Machine-learning estimates, not calculations

Calculations on the O_N-Sn_B associate in c-BN with estimated HSE06 (remark: shallow levels aren't counted) yield a (2+/+) defect level below the bottom of the conduction band of 2.69 eV.
With surrogate HSE06, we obtain for Lu on Hf's site next to Se on O's site in monoclinic HfO2 (P21/c) (remark: shallow levels aren't counted) a (5+/3+) defect level below the bottom of the conduction band of 4.69 eV.
With surrogate HSE06, we obtain for Ag on Si's site next to B on Si's site in diamond cubic Si (Fd-3m) (remark: shallow levels aren't counted) a (0/−) defect level below the bottom of the conduction band of 0.6 eV.
With ML-predicted HSE06, we obtain for N on O's site next to interstitial Cl in wurtzite BeO (P63mc) (remark: shallow levels aren't counted) a (2−/4−) defect level below the bottom of the conduction band of 0.09 eV.